# ML estimates for real and hypothetical materials (not calculations)

Calculations on amorphous Ta86Al14 oxide with ML-r²SCAN (remark: a learned potential made the glass) yield a static dielectric constant of 16.3.
With ML-r2SCAN+rVV10, we obtain for amorphous Zn49Si26Al15Ge10 oxide (remark: a learned potential made the glass) a formation energy of -2.29 eV/atom.
With ML-r²SCAN, we obtain for Cu3Mn4S8 (11-20) in No. 160 a work function of 5.52 eV.
With ML-r2SCAN+rVV10 with HSE06 band edges, we obtain for a C15 MgCu2(111)/zinc-blende AlSb(110) stack (remark: this method failed a lab check) an electron barrier of 0.90 eV.